Surrogate-model predictions

According to ML-predicted DFT (r2SCAN), Zr migration by the vacancy mechanism in GaSb (F-43m) (zinc-blende, on Ga's site, paired with a vacancy of Ga, charge -4) has a migration barrier of 2.05 eV.
At the ML-estimated hybrid DFT (HSE06) level, the Cd-Ga pair (Cd_Si–Ga_O) in disilicon dinitride oxide (Cmc2_1, No. 36) shows a pair binding energy for neutral pair from neutral constituents (positive means attraction) of 4.49 eV.
According to surrogate hybrid DFT (HSE06), the Ga-La pair (Ga_Zr–La_Zr) in hafnium zirconate (Pc, No. 7) (atomically ordered alloy) has a pair binding energy for EF at midgap (positive means attraction) of 0.13 eV.
According to ML-predicted hybrid DFT (HSE06), the Hf-Na pair (Hf_Zn–Na_Zn) in indium gallium zinc oxide (P2/m, No. 10) (atomically ordered alloy) has a pair binding energy for neutral pair from neutral constituents (positive means attraction) of 3.42 eV.
At the ML-estimated hybrid DFT (HSE06) level, the Mg-Sc pair (Mg_B–Sc_B) in h-boron nitride (remark: shallow levels aren't counted) shows an acceptor level (0/-1) above Ev of 2.37 eV.
According to ML-estimated hybrid DFT (HSE06), interstitial Mn (Mn_i) diffusion in zinc blende ZnSe (q = +1) has a migration barrier of 0.44 eV.
According to ML-hybrid DFT (HSE06), Al on B's site next to Si on As's site in cubic BAs (F-43m) has a pair binding energy for neutral pair from neutral constituents (positive means attraction) of 0.01 eV.
At the ML-predicted hybrid DFT (HSE06) level, the Sb-Ta pair (Sb_Ga–Ta_Ga) in zinc blende gallium monoarsenide (F-43m, No. 216) shows a pair binding energy for neutral pair from neutral constituents (positive means attraction) of 0.22 eV.
According to surrogate hybrid DFT (HSE06), the Cl-Li pair (Cl_O–Li_i) in corundum (aluminum(III) oxide) has a pair binding energy for neutral pair from neutral constituents (positive means attraction) of 2.13 eV.
According to estimated hybrid DFT (HSE06), the F-Ga pair (F_N–Ga_i) in wurtzite gallium mononitride (remark: shallow levels aren't counted) has a transition level (+3/+1) above Ev of 1.95 eV.
At the ML-hybrid DFT (HSE06) level, the Ge-In pair (Ge_Ga–In_Ga) in 3C-gallium monophosphide shows a pair binding energy for (Ge_Ga-In_Ga)^+1 from Ge_Ga^+1 + In_Ga^0 (positive means attraction) of 0.02 eV.
According to surrogate hybrid DFT (HSE06), Mg on Si's site next to Sc on Si's site in α-quartz SiO2 (P3221) has a pair binding energy for (Mg_Si-Sc_Si)^0 from Mg_Si^0 + Sc_Si^0 (positive means attraction) of 2.72 eV.
At the ML-hybrid DFT (HSE06) level, La on Si's site next to Zr on Si's site in β-Si3N4 (P63/m) shows a pair binding energy for (La_Si-Zr_Si)^-1 from La_Si^-1 + Zr_Si^0 (positive means attraction) of 0.2 eV.
At the ML-predicted hybrid DFT (HSE06) level, the Al-B pair (Al_In–B_In) in ZB indium monophosphide shows a pair binding energy for (Al_In-B_In)^0 from Al_In^0 + B_In^0 (positive means attraction) of -0.11 eV.
At the ML-hybrid DFT (HSE06) level, the Cl-Cl pair (Cl_S–Cl_i) in 2H-moly disulfide (remark: shallow levels aren't counted) shows a donor level (+1/0) above Ev of 0.52 eV.
At the ML-predicted hybrid DFT (HSE06) level, the Sn-vacancy pair (Sn_Ti–V_Ti) in anatase (titanium(IV) oxide) (remark: shallow levels aren't counted) shows a donor level (+1/0) above Ev of 0.86 eV.
At the ML-hybrid DFT (HSE06) level, the Ga-Te pair (Ga_Ce–Te_O) in ceria (ceric oxide) (remark: shallow levels aren't counted) shows a transition level (+5/+3) above Ev of 0.93 eV.
According to ML-predicted hybrid DFT (HSE06), the Re-Sr pair (Re_Zn–Sr_Zn) in B4 zinc monoxide has a pair binding energy for (Re_Zn-Sr_Zn)^+2 from Re_Zn^+2 + Sr_Zn^0 (positive means attraction) of 0.09 eV.
According to estimated hybrid DFT (HSE06), the Na-P pair (Na_Ga–P_Ga) in β-gallium sesquioxide (C2/m, No. 12) (remark: shallow levels aren't counted) has a donor level (+1/0) above Ev of 0.85 eV.
At the ML-hybrid DFT (HSE06) level, interstitial Br (Br_i) diffusion in cuprite red copper oxide (q = -1) shows a migration barrier of 0.28 eV.
At the ML-predicted hybrid DFT (HSE06) level, the Ti-W pair (Ti_W–W_S) in 2H-tungsten(IV) sulfide shows a pair binding energy for (Ti_W-W_S)^-2 from Ti_W^-2 + W_S^0 (positive means attraction) of 0.19 eV.
At the surrogate hybrid DFT (HSE06) level, the Au-Ga pair (Au_Si–Ga_Si) in 4H-carborundum (remark: shallow levels aren't counted) shows a double acceptor level (-1/-2) above Ev of 1.28 eV.
At the surrogate DFT (r2SCAN) level, vacancy-assisted diffusion of substitutional Cu on Si sites in orthorhombic nickel monosilicide shows a migration barrier of 1.66 eV.
At the surrogate hybrid DFT (HSE06) level, the Ge-vacancy pair (Ge_C–V_C) in cubic diamond (carbon) (remark: shallow levels aren't counted) shows a double acceptor level (-1/-2) above Ev of 3.04 eV.
At the ML-predicted DFT (r2SCAN) level, interstitial S (S_i) diffusion in garnet Y3Al5O12 (q = 0) shows a migration barrier of 0.85 eV.
At the ML-estimated hybrid DFT (HSE06) level, interstitial Nb (Nb_i) diffusion in bixbyite scandium sesquioxide (q = +3) shows a migration barrier of 2.33 eV.
According to surrogate DFT (r2SCAN), Na migration by the vacancy mechanism in Si (Fd-3m) (diamond-cubic, on Si's site, paired with a vacancy of Si, charge -1) has a migration barrier of 2.62 eV.
According to ML-hybrid DFT (HSE06), the Sn-C pair (Sn_Ge–C_i) in alpha-germanium has a pair binding energy for EF at the VBM (positive means attraction) of 0.22 eV.
According to surrogate hybrid DFT (HSE06), Zn on Al's site next to interstitial F in rhombohedral LaAlO3 (R-3c) has a pair binding energy for neutral pair from neutral constituents (positive means attraction) of 0.82 eV.
According to ML-predicted hybrid DFT (HSE06), Nb on Si's site next to Zr on Hf's site in HfSiO4 (I41/amd) (remark: shallow levels aren't counted) has an acceptor level (0/-1) above Ev of 5.41 eV.
At the ML-predicted hybrid DFT (HSE06) level, the P-Mn pair (P_O–Mn_i) in alpha-quartz germanium(IV) oxide (remark: shallow levels aren't counted) shows a double donor level (+2/+1) above Ev of 2.13 eV.
According to ML-estimated hybrid DFT (HSE06), the In-C pair (In_Hf–C_i) in m-hafnium(IV) oxide has a pair binding energy for (In_Hf-C_i)^-4 from In_Hf^-1 + C_i^-3 (positive means attraction) of -0.39 eV.